## SIn (211) (Pm-3m)
ML-r²SCAN results
surface energy σ: 0.04 J m-2

## CaZn2Sb2 (Pnnm), magnesium on the calcium site
ML-r2SCAN with HSE06 band edges results
remark: further charges may be stable
charge-state transition level (-1/0) referenced to the VBM: 0.63 eV

## Ta0.74Pb0.21La0.05O2.135 glass
ML-r2SCAN+rVV10 results
remark: a learned potential made the glass
elastic modulus: 69 GPa

## Rb2Ge4O7 (P-3m1), at 300 K
ML-r²SCAN results
isotope-pure lattice thermal conductivity (LTC): 4.2 W/mK

## Ba2Gd2Si4O13 (C2/c), neutral gadolinium vacancy, Gd-rich
ML-r²SCAN results
formation energy E_f: 15.12 eV

## Sr2ZrO3 (Immm)
ML-r²SCAN results
free-carrier plasma frequency: 1.89 eV

## BaThWO6 (P-31c)
ML-r²SCAN results
remark: without LO-TO splitting
highest optical phonon frequency at Γ: 773 cm-1

## Ge0.44Sb0.17Se0.39 glass
an ML model of a learned potential results
mass density ρm: 4.95 g/cm³

## SrZnPb2Se4O16 (P-1)
ML-HSE06 results
predicted E_gap: 5.20 eV

## trigonal Ti2O (10-10)/perovskite LaRhO3 (001)
ML-r2SCAN+rVV10 results
remark: this method failed a lab check
interface separation energy: 5.46 J m-2

## Dy6IrO12 (Pca21), neutral iridium vacancy, Ir-rich
ML-r²SCAN results
formation energy E_f: 8.43 eV

## ZrTaAl2Bi2O12 (P-4m2)
ML-r²SCAN results
predicted E_gap: 0.00 eV

## Tm on InGaP2(110)
ML-r²SCAN results
specific interface energy γi: -3.59 J m-2

## Pd5Sb2Te2 (10-1) (C2/m)
ML-r²SCAN results
surface energy σ: 0.41 J m-2

## a-Al2O3 with a crystalline PtW overlayer
ML-r²SCAN results
remark: a learned potential made the glass
work of separation W_sep without relaxation: 2.37 J m-2

## V5GaC2 (P63/mmc)
ML-r2SCAN+rVV10 results
rigidity modulus: 126 GPa

## rhombohedral Cs2O (10-14)/tetragonal NiSi3P4 (100)
ML-r2SCAN+rVV10 results
remark: this method failed a lab check
interface separation energy: 0.89 J m-2

## Ba2MgAg2SnTe7 (P21/c)
ML-r2SCAN+rVV10 results
directionally averaged lattice thermal conductivity κl at 300 K for a monoisotopic composition (Peierls–Boltzmann equation, r2SCAN): 0.42 W/mK

## P21/m TiS3(10-1) on Fm-3m NaBr(100)
ML-r2SCAN+rVV10 results
remark: this method failed a lab check
interface separation energy: 0.24 J m-2

## a-ZrO2 with a Mn3Ir overlayer
ML-r²SCAN results
remark: a learned potential made the glass
work of separation W_sep without relaxation: 2.65 J m-2

## P-43m Cu3VSe4(100) on P42/nmc ZrO2(100)
ML-r2SCAN+rVV10 with HSE06 band edges results
valence band offset Ev(Cu3VSe4) − Ev(ZrO2): 2.25 eV

## Bi7SbSe5S7 (Pnna), (001) surface
ML-RPBE results
E_ads(H) from RPBE: 0.73 eV

## tetragonal Ta3B2 (100)/kesterite Cu2ZnSnS4 (001), coincidence cell 2
ML-r2SCAN+rVV10 results
remark: this method failed a lab check
interface separation energy: 3.76 J m-2

## SrSc2Ge2O8 (10-10) (P-3), from the bulk band edges
ML-r²SCAN results
E_vac − E_VBM: 7.03 eV